These calculated values have been blurred a little, so none is exact.

The approximate HSE data give the binding energy (positive if they attract) (between neutral defects) for interstitial H next to interstitial H in 4H-SiC (P63mc) as 2.5 eV.
In the case of the GaSb0.875P0.125/InAs interface (substrate: GaSb(001)), the electron barrier from the first layer into the second from approximate HSE06+SOC is about -0.95 eV.
If approximate r2SCAN+rVV10 with HSE06 band edges is used for Pm-3m TiTc(100) on P212121 As2O5(100) (remark: this method failed a lab check: a barrier's change between two metals on one substrate), the resulting hole barrier is 3.46 eV.
Here the segregation energy (from the interior of In0.5Al0.5As) for Ge_Al, Ge_Ga or Ge_In at the In0.5Al0.5As/In0.5Ga0.5As(001) interface (impurity sheet density 1.44×10¹⁴ cm⁻²) is given by approximate r²SCAN as about -0.06 eV.
For the migration barrier (in all three dimensions) for diffusion of interstitial nitrogen in zircon-type ZrSiO4 (charge state +3), the approximate HSE value is 2.61 eV.
Applied to the complex formed by nitrogen incorporated on the oxygen sublattice and the hydrogen interstitial in cubic Y2O3, approximate r²SCAN gives the binding energy (positive if they attract) (N_O(-1) + H_i(+1) → N_O–H_i(0)) as about 2.1 eV.
The approximate r2SCAN+rVV10 with HSE06 band edges result for the valence offset (film less substrate) of P4mm PbTiO3(100) on P4/nmm ThOSe(001) is about 0.73 eV.
For a system consisting of a film of hexagonal K3Bi(0001) on cubic BP(111)B, the approximate r2SCAN+rVV10 work of separation is 1.63 J/m².
At the approximate HSE level, the binding energy (positive if they attract) (P_C(0) + Si_C(0) + e⁻ → P_C–Si_C(-1)) for the complex formed by phosphorus at a substitutional site and silicon at a substitutional site in cubic diamond (C) is about -1.1 eV.
We consider W0.5Mo0.5S2/WSi2N4 bilayer, for which the approximate r2SCAN+rVV10 with HSE06 band edges electron barrier from the lower sheet into the upper is -0.87 eV.
In approximate r2SCAN with hybrid band edges, the hole barrier associated with a-La0.9P0.1O1.6 in contact with SiGe (remark: a learned potential made the glass; this method failed its lab check) is about 2.57 eV.
Within approximate PBE0, the transition level above valence band (+2/+1) for the complex formed by silicon incorporated on the germanium sublattice and yttrium incorporated on the germanium sublattice in quartz-type GeO2 (remark: Si_Ge–Y_Ge can rearrange into a lower defect; the host may rearrange around Si_Ge–Y_Ge(+1); the host may rearrange around Si_Ge–Y_Ge(+2)) comes to 0.7 eV.
In the case of the cubic CdSe(110)/monoclinic InTaO4(110) heterojunction, the conduction offset (film less substrate) from approximate r2SCAN+rVV10 with HSE06 band edges is -1.58 eV.
According to approximate r²SCAN, the conduction band offset (Al0.25Ga0.75As less GaAs) for the interface between Al0.25Ga0.75As and the GaAs(001) substrate equals about 0.25 eV.
